## zirconium carbide (100) contact to monolayer tungsten diselenide
ML-r2SCAN+rVV10 with HSE06 band edges results
remark: this method failed a lab check
Schottky barrier Φ_n: 0.49 eV

## CsRbSe3 [Cmc2_1, #36], rubidium antisite on the selenium site
ML-HSE06 results
remark: further charges may be stable
trap level E_t − E_v (0/-): 1.26 eV

## Ti2Pd3 on CdSe(10-10)
ML-r2SCAN results
interfacial energy: 0.25 J m-2

## monolayer WS2 on Ir(100)
ML-r2SCAN+rVV10 results
unrelaxed W_sep: 1.66 J m-2

## non-crystalline Te-As-Ga-Ge (28 at.% As, 16 at.% Ga and 10 at.% Ge, balance Te)
ML-r2SCAN with HSE06's shift results
remark: a learned potential made the glass; this method failed a lab check
estimated optical band gap E_g from the Tauc plot: 0.74 eV

## non-crystalline zinc silicon tungsten oxide (Zn0.71Si0.16W0.13O1.42)
ML-r2SCAN+rVV10 results
remark: a learned potential made the glass
mass density (ρ): 5.34 g/cm³

## SrZn2O3 [Cmmm, #65]
ML-r2SCAN results
average linear thermal expansivity at room temperature: 12.4 ppm/K

## non-crystalline Bi-La-O (cation ratio Bi:La = 62:38)
ML-r2SCAN with HSE06's shift results
remark: a learned potential made the glass; this method failed a lab check
estimated optical band gap E_g from the Tauc plot: 3.15 eV

## niobium nitride (100) contact to monolayer indium monoselenide
ML-r2SCAN+rVV10 with HSE06 band edges results
remark: this method failed a lab check
Schottky barrier Φ_n: 0.27 eV

## RbAsSiO5 [Immm]
ML-r2SCAN results
E_form: -2.03 eV/atom

## La2TcC2 [Pnma]
ML-HSE06 results
estimated E_gap: 0.00 eV

## InPt2Te6 [P42/mnm]
ML-r2SCAN results
E_form: -0.33 eV/atom

## Mn2Ag3As3PdO12 [C2/c, #15], absolute temperature 300 K
ML-r2SCAN+U results
monoisotopic lattice thermal conductivity: 1.11 W/m·K

## lanthanum oxyorthosilicate (−101) with an iridium(111) overlayer
ML-r2SCAN+rVV10 results
remark: this method failed a lab check
ideal work of separation: 1.17 J m-2

## monoclinic gadolinium niobate (010)/orthorhombic gadolinium aluminate (110) stack, coincidence cell 3
ML-r2SCAN+rVV10 results
remark: this method failed a lab check
ideal work of separation: 1.64 J m-2

## FeMn7O16 [P1, #1]
ML-r2SCAN results
rigidity modulus: 58 GPa